Surrogate-model predictions

α-Al2O3, single Na interstitial immediately neighbouring interstitial Co / ML-predicted HSE06 (remark: shallow levels aren't counted) / transition level for +3/+2 relative to the VBM 2.89 eV